Neural-network predictions for possibly hypothetical materials (not first-principles results)

GaSb/InₓAl₁₋ₓAs (x = 0.5) on a (001) GaAs substrate by ML-HSE06+SOC (remark: this method failed a lab check) -> VBO (GaSb relative to In₀.₅Al₀.₅As) 1.28 eV
In₀.₆₂₅Al₀.₀₆₂₅Ga₀.₃₁₂₅As₀.₆₂₅P₀.₃₇₅/ZnSe₁₋ₓTeₓ (x = 0.1875) on a (001) In₀.₁₈₇₅Al₀.₈₁₂₅As substrate by ML-HSE06+SOC (remark: this method failed a lab check) -> VBO (In₀.₆₂₅Al₀.₀₆₂₅Ga₀.₃₁₂₅As₀.₆₂₅P₀.₃₇₅ relative to ZnSe₀.₈₁₂₅Te₀.₁₈₇₅) 0.49 eV